Machine-learning estimates, not calculations

## corundum (Al2O3), complex of interstitial Co and interstitial Na (Co_i–Na_i)
ML-estimated hybrid DFT (HSE06) results
remark: shallow levels aren't counted
transition level above valence band (0/-2): 7.9 eV

## diamond cubic Si in #227, complex of a substitutional Ag atom and a substitutional N atom (Ag_Si–N_Si)
ML-predicted hybrid DFT (HSE06) results
binding energy (positive if they attract) (Ag_Si(0) + N_Si(0) → Ag_Si–N_Si(0)): 1.88 eV

## cubic AlAs, complex of a Na dopant on an Al site and a Sn dopant on an Al site (Na_Al–Sn_Al)
estimated hybrid DFT (HSE06) results
remark: shallow levels aren't counted
transition level above valence band (+1/0): 0.24 eV

## 4H-SiC in #186, complex of a P dopant on a C site and a Pt dopant on a C site (P_C–Pt_C)
ML-hybrid DFT (HSE06) results
remark: shallow levels aren't counted
transition level above valence band (+3/+2): 0.37 eV

## zinc-blende InP in #216, interstitial Ni (Ni_i) diffusion, 2+ charge state
ML-predicted DFT (r2SCAN) results
migration barrier: 0.96 eV

## Si2N2O in Cmc21, He migration by the interstitial mechanism, orthorhombic, charge -2
ML-hybrid DFT (HSE06) results
migration barrier: 0.97 eV

## anatase TiO2 in I41/amd, Sn on Ti's site next to interstitial O
surrogate hybrid DFT (HSE06) results
remark: shallow levels aren't counted
transition level above valence band (+1/0): 1.23 eV

## fluorite-type CoSi2 in #225, V_Si-mediated Sn_Si diffusion
surrogate DFT (r2SCAN) results
migration barrier: 2.08 eV

## CaF2 in Fm-3m, Na on Ca's site next to Zr on Ca's site
ML-estimated hybrid DFT (HSE06) results
remark: shallow levels aren't counted
transition level above valence band (+1/0): 7.11 eV

## InGaZnO4 in #10, complex of an Al dopant on a Ga site and a K dopant on an In site (Al_Ga–K_In), chemically ordered alloy
ML-hybrid DFT (HSE06) results
remark: shallow levels aren't counted
transition level below conduction band (-1/-2): 1.93 eV

## beta-Si3N4, complex of a S dopant on a N site and interstitial Mn (S_N–Mn_i)
surrogate hybrid DFT (HSE06) results
binding energy (positive if they attract) (Fermi level at the valence band's top): -1.64 eV

## wurtzite AlN in #186, complex of a N-on-Al antisite defect and an Y dopant on an Al site (N_Al–Y_Al)
estimated hybrid DFT (HSE06) results
remark: shallow levels aren't counted
transition level above valence band (-3/-4): 5.28 eV

## C in Fd-3m, Mg on C's site next to vanadium (V, which isn't a vacancy) on C's site
ML-estimated hybrid DFT (HSE06) results
remark: shallow levels aren't counted
transition level above valence band (0/-1): 2.49 eV

## zinc-blende SiGe in F-43m, W on Si's site next to interstitial K, an ordered alloy
ML-hybrid DFT (HSE06) results
binding energy (positive if they attract) (W_Si(+1) + K_i(+1) → W_Si–K_i(+2)): -0.09 eV

## BN in #216, complex of a C dopant on a B site and a Mo dopant on a B site (C_B–Mo_B)
ML-estimated hybrid DFT (HSE06) results
binding energy (positive if they attract) (C_B(+1) + Mo_B(+3) → C_B–Mo_B(+4)): -2.04 eV

## m-ZrO2, complex of interstitial Be and interstitial vanadium
estimated hybrid DFT (HSE06) results
binding energy (positive if they attract) (between neutral defects): 0.68 eV

## monoclinic HfO2 in P21/c, Nb on Hf's site next to Ta on Hf's site
estimated hybrid DFT (HSE06) results
remark: shallow levels aren't counted
transition level above valence band (0/-1): 4.75 eV

## zinc-blende GaP in #216, V_Ga-mediated Mo_Ga diffusion, neutral charge state
ML-estimated hybrid DFT (HSE06) results
migration barrier: 2.41 eV

## 2H-MoS2 in P63/mmc, Lu on Mo's site next to interstitial S
ML-predicted hybrid DFT (HSE06) results
binding energy (positive if they attract) (Lu_Mo(-1) + S_i(+2) → Lu_Mo–S_i(+1)): 1.39 eV

## hexagonal La2O3 in #164, interstitial Cu (Cu_i) diffusion, neutral charge state
estimated DFT (r2SCAN) results
migration barrier: 0.48 eV

## alpha-quartz GeO2, complex of a Zr dopant on a Ge site and interstitial Na (Zr_Ge–Na_i)
estimated hybrid DFT (HSE06) results
binding energy (positive if they attract) (Fermi level at the conduction band's bottom): 0.59 eV

## wurtzite GaN in #186, complex of a Mg dopant on a Ga site and the N vacancy (Mg_Ga–V_N)
ML-hybrid DFT (HSE06) results
binding energy (positive if they attract) (Mg_Ga(-1) + v_N(+3) → Mg_Ga–v_N(+2)): 1.63 eV

## bixbyite In2O3 in #206, complex of a Ta dopant on an In site and a Ta dopant on an In site (Ta_In–Ta_In)
estimated hybrid DFT (HSE06) results
binding energy (positive if they attract) (Ta_In(+2) + Ta_In(+2) → Ta_In–Ta_In(+4)): -1.13 eV

## MgO in #225, complex of a B dopant on a Mg site and a Mn dopant on a Mg site (B_Mg–Mn_Mg)
surrogate hybrid DFT (HSE06) results
binding energy (positive if they attract) (B_Mg(+1) + Mn_Mg(+2) → B_Mg–Mn_Mg(+3)): 0.1 eV